# A fitted model's guesses for real and hypothetical materials

Task: estimate the ML-r2SCAN result for Zn6Rh2In (Immm).
Answer: resistivity times mean free path along worst axis 19 ×10⁻¹⁶ Ω m²